Machine-learning estimates, not calculations

Hf at a site normally held by Al and substitutional W on the Al site side by side in θ-Al2O3 was studied in ML-predicted HSE06 (remark: shallow levels aren't counted), where its +3/+2 level, VBM-referenced equals 2.24 eV.
Within surrogate HSE06, a complex of an As atom occupying a Hf site and a Ti atom occupying a Hf site in polar orthorhombic HfO2 (Pca21) (remark: shallow levels aren't counted) is found to have a thermodynamic +2/+1 level above the valence band of 0.48 eV.
Within ML-predicted HSE06, a vacancy on the In sublattice and Hf substituting for In side by side in bixbyite In2O3 (remark: shallow levels aren't counted) is found to have a ε(+2/+1) − E_V of 0.49 eV.